Estimates from a network trained on simulations for known or invented materials.

Task: estimate the ML-HSE06+SOC result for Zn0.3125Cd0.6875Se/In0.3125Ga0.6875As on Zn0.75Cd0.25Se(001) (remark: this method failed a lab check).
Answer: hole barrier from the first layer into the second -0.76 eV

Q: What does ML-r2SCAN give for At1 K1 O11 Se2 Tl4 in P2, #3?
A: The mean electron effective mass is 1.04 m_e.

Q: What does ML-HSEsol give for Al4 Si1 Sn4 in I-4, #82 (remark: without LO-TO splitting)?
A: The highest zone-center phonon frequency is 381 cm-1.

Task: estimate the ML-r²SCAN+rVV10 result for Ca6 Co3 Ge1 Si3 in R-3m, #166.
Answer: bulk modulus 45.8 GPa